Estimates for ideal, clean interfaces

{"formula": "PdCoO2(0001) (R-3m) with a FeB(110) (Pnma) overlayer", "xc": "ML-predicted r2SCAN+rVV10", "W_sep [J/m^2]": 4.44}
{"formula": "Ba2ZrO4(001) (I4/mmm) with a FeSi(100) (P213) overlayer", "xc": "ML-predicted r2SCAN+rVV10", "W_sep [J/m^2]": 1.98}
{"formula": "B-terminated TiB2(0001) with a La(111) overlayer", "xc": "ML-predicted r2SCAN+rVV10", "remark": "this method has passed no lab check, and failed one on pairs that react", "W_sep [J/m^2]": 4.52}
{"formula": "Pm-3m MgAg(100) on I41/amd Sn(100)", "xc": "ML-predicted r2SCAN+rVV10", "W_sep [J/m^2]": 1.39}
{"formula": "Y5Ge3(10-10) (P63/mcm) with a NdGa2(10-12) (P6/mmm) overlayer", "xc": "ML-predicted r2SCAN+rVV10", "W_sep [J/m^2]": 2.2}
{"formula": "Zr5Si3(10-11) (P63/mcm) with a Tm(0001) (P63/mmc) overlayer", "xc": "ML-predicted r2SCAN+rVV10", "W_sep [J/m^2]": 2.86}
{"formula": "P63/mmc Ti2AlN(0001) on Fm-3m LiBr(100)", "xc": "ML-predicted r2SCAN+rVV10", "remark": "this method failed a lab check: work of separation", "W_sep [J/m^2]": 0.74}
{"formula": "LaN(100) (Fm-3m) with a NaBr(100) (Fm-3m) overlayer", "xc": "ML-predicted r2SCAN+rVV10", "W_sep [J/m^2]": 0.35}
{"formula": "AuSn4(010) (Ccce) with a V3Si(100) (Pm-3n) overlayer", "xc": "ML-predicted r2SCAN+rVV10", "W_sep [J/m^2]": 2.42}
{"formula": "TaC(100) (Fm-3m) with a Ni2In3(0001) (P-3m1) overlayer", "xc": "ML-predicted r2SCAN+rVV10", "W_sep [J/m^2]": 1.35}
{"formula": "Mo2B(101) (I4/mcm) with a Na(100) (Im-3m) overlayer", "xc": "ML-predicted r2SCAN+rVV10", "W_sep [J/m^2]": 1.35}
{"formula": "I4/mmm VNi3(112) on Pmmn RuB2(110)", "xc": "ML-predicted r2SCAN+rVV10", "W_sep [J/m^2]": 4.73}
{"formula": "F-43m CdSe(110) on F-43m ScPtSb(100)", "xc": "ML-predicted r2SCAN+rVV10", "W_sep [J/m^2]": 0.89}
{"formula": "K2SiF6(111) (Fm-3m) with an IrGe4(0001) (P3121) overlayer", "xc": "ML-predicted r2SCAN+rVV10", "remark": "this method failed a lab check: work of separation", "W_sep [J/m^2]": 0.2}
{"formula": "Ca(001) on Mo-ended Mo2B(001) (CuAl2 structure)", "xc": "ML-predicted r2SCAN+rVV10", "remark": "this method has passed no lab check, and failed one on pairs that react", "W_sep [J/m^2]": 2.29}
{"formula": "AlAs(110) (F-43m) with a Ca2AsI(10-11) (R-3m) overlayer", "xc": "ML-predicted r2SCAN+rVV10", "W_sep [J/m^2]": 0.48}
{"formula": "V2O5(001) (P21/m) with a Ni3Sn4(20-1) (C2/m) overlayer", "xc": "ML-predicted r2SCAN+rVV10", "remark": "this method failed a lab check: work of separation", "W_sep [J/m^2]": 1.03}
{"formula": "TiRe(100) (Pm-3m) with a Fe(100) (Im-3m) overlayer", "xc": "ML-predicted r2SCAN+rVV10", "W_sep [J/m^2]": 4.46}
{"formula": "HfGe2(010) (Cmcm) with a TiSe(10-10) (P63/mmc) overlayer", "xc": "ML-predicted r2SCAN+rVV10", "W_sep [J/m^2]": 1.58}
{"formula": "TiGe2(111) (Fddd) with a Cd(10-10) (P63/mmc) overlayer", "xc": "ML-predicted r2SCAN+rVV10", "W_sep [J/m^2]": 1.13}
{"formula": "Ba2ZnN2(001) (I4/mmm) with a GaAs(100) (F-43m) overlayer", "xc": "ML-predicted r2SCAN+rVV10", "W_sep [J/m^2]": 1.5}
{"formula": "I4/mmm MoSi2(110) on Pnma HfSi(001)", "xc": "ML-predicted r2SCAN+rVV10", "W_sep [J/m^2]": 3}
{"formula": "Zr(0001) (P63/mmc) with a TbMg(100) (Pm-3m) overlayer", "xc": "ML-predicted r2SCAN+rVV10", "W_sep [J/m^2]": 2.65}
{"formula": "R3m KBrO3(11-20) on P-3m1 CaMg2N2(10-11)", "xc": "ML-predicted r2SCAN+rVV10", "W_sep [J/m^2]": 0.65}
{"formula": "Li(110) on Ru-ended RuSi(111) (caesium chloride structure)", "xc": "ML-predicted r2SCAN+rVV10", "remark": "this method has passed no lab check, and failed one on pairs that react", "W_sep [J/m^2]": 2.53}
{"formula": "LiI(100) (Fm-3m) with a TiRe(100) (Pm-3m) overlayer", "xc": "ML-predicted r2SCAN+rVV10", "remark": "this method failed a lab check: work of separation", "W_sep [J/m^2]": 0.82}
{"formula": "KH(100) (Fm-3m) with a HfIr3(111) (Pm-3m) overlayer", "xc": "ML-predicted r2SCAN+rVV10", "remark": "this method failed a lab check: work of separation", "W_sep [J/m^2]": 1.18}
{"formula": "RuTe2(111) (Pa-3) with a NbBO4(110) (I41/amd) overlayer", "xc": "ML-predicted r2SCAN+rVV10", "W_sep [J/m^2]": 0.27}
{"formula": "Fm-3m HfC(100) on P-3m1 MgAl2C2(10-11)", "xc": "ML-predicted r2SCAN+rVV10", "remark": "this method failed a lab check: work of separation", "W_sep [J/m^2]": 2.38}
{"formula": "AuSn(10-11) (P63/mmc) with a LuMg(111) (Pm-3m) overlayer", "xc": "ML-predicted r2SCAN+rVV10", "W_sep [J/m^2]": 3.24}
{"formula": "MoS2(0001) (R3m) with an In2Ge2O7(110) (C2/m) overlayer", "xc": "ML-predicted r2SCAN+rVV10", "W_sep [J/m^2]": 0.33}
{"formula": "LaPt2(111) (Fd-3m) with a NbPd3(112) (I4/mmm) overlayer", "xc": "ML-predicted r2SCAN+rVV10", "W_sep [J/m^2]": 3.38}